According to ML-r2SCAN meta-GGA, Ba1 Nd2 S5 Zn1 in I4/mcm, tetragonal has a B$_0$ of 66 GPa.
At the ML-r2SCAN meta-GGA level, N in Cu at 700 K shows a ΔG$_{seg}$ (bulk → GB) of -0.59 eV.
At the ML model of a dielectric-dependent hybrid + SOC level, the SrSn$_{0.75}$Ti$_{0.25}$O$_3$/LaGaO$_3$ heterojunction grown on SrTiO$_3$(001) (remark: this method failed a lab check) shows a conduction band lineup (LaGaO$_3$ measured from SrSn$_{0.75}$Ti$_{0.25}$O$_3$) of 0.66 eV.
At the ML-r2SCAN meta-GGA level, C$_9$H$_9$ClO in Fdd2, orthorhombic shows a low-frequency dielectric constant of 3.67.
At the ML-r2SCAN meta-GGA level, Ge1 Sc1 Zr1 in P-62m, hexagonal (remark: without LO-TO splitting) shows a highest-frequency Γ mode without LO–TO splitting of 263 cm⁻¹.
At the ML-r2SCAN+U+rVV10 level, the (11-1) surface of Ba7Ge4P2O20 in P-1 shows an E$_{surf}$ of 0.78 J m-2.
According to ML-r2SCAN meta-GGA, the (111) surface of Ge3TlC in Pm-3m has a work function Φ of 4.35 eV.
According to ML-HSE06 + SOC, the InGaAs (In content 93.75%)/GaAlAs (Ga content 87.5%) heterojunction grown on InP(001) (remark: this method failed a lab check) has a valence band lineup (In$_{0.9375}$Ga$_{0.0625}$As measured from Ga$_{0.875}$Al$_{0.125}$As) of 0.04 eV.
According to ML-r2SCANh, RhSb3O6 in Cmc21 has an ε$_∞$ of 5.40.
According to ML-r2SCAN+rVV10, a-Zr$_{16.3}$Ta$_{11.6}$Si$_{3.5}$O$_{68.6}$ (remark: a learned potential made the glass) has a material density of 6.11 g/cm3.
According to ML-HSE06 hybrid DFT, Rb7Li7At2N4 in R3m has an estimated VBM–CBM gap of 1.46 eV.
At the ML-r2SCAN with HSE06 band edges level, the 3C-SiC (100)–YAs interface (remark: this method failed a lab check) shows a Schottky barrier to the conduction band of 0.55 eV.
According to ML-r2SCAN+rVV10 with HSE06 band edges, Fd-3m MgCu2(110) on I41/amd Mg2NF(001) (remark: this method failed a lab check) has a Schottky barrier to the conduction band of 1.40 eV.
According to ML-r2SCAN+rVV10 with HSE06 band edges, a hexagonal MoP (10-10)/rhombohedral CuAlO$_2$ (01-12) stack (remark: this method failed a lab check) has a Schottky barrier to the conduction band of 2.11 eV.
At the ML-r2SCAN meta-GGA level, LaGaO3 in Pcca (at 300 K) shows a k$_L$ (no isotope scattering) of 3.7 W/(m·K).
At the ML-HSE06 + SOC level, the SiGe (Ge content 59.375%)/Ge heterojunction grown on Si$_{0.75}$Ge$_{0.25}$(001) (remark: this method failed a lab check) shows a conduction band lineup (Ge measured from Si$_{0.40625}$Ge$_{0.59375}$) of 0.17 eV.
At the ML-r2SCAN meta-GGA level, Al1 Fe4 Rh4 Ru3 Ta4 in P1, triclinic shows a formation energy from the elements of -0.42 eV/atom.
At the ML-r2SCAN meta-GGA level, the GaAs (100)–Hf$_3$Si$_2$ interface shows a specific interface energy γ$_i$ of 0.52 J m-2.
According to ML-r2SCAN+rVV10, a-Si$_{17.2}$B$_{9.4}$Ta$_{7.1}$O$_{66.3}$ (remark: a learned potential made the glass) has a material density of 3.36 g/cm3.
According to ML-HSE06 hybrid DFT, La1 O4 V1 in I4$_1$/amd, tetragonal has an ε$_∞$ of 3.64.
At the ML-r2SCAN meta-GGA level, Cu1 H4 K2 Li1 in Fddd, orthorhombic shows a valence-band hole effective mass of 3.04 mₑ.
According to ML-r2SCAN meta-GGA, CH$_7$N$_3$O$_4$S in P2$_1$/c, monoclinic has a low-frequency dielectric constant of 4.50.
According to ML-r2SCAN meta-GGA, Al2 Cr4 Ge7 Ta1 in Cmmm, orthorhombic has a formation energy from the elements of -0.04 eV/atom.
According to ML-r2SCAN with HSE06 band edges, a Ni dopant on a Ge site in Cu2 Ge1 S4 Zn1 in Pmn2$_1$, orthorhombic (remark: further charges may be stable) has a (-/0) charge transition level above the VBM of 0.54 eV.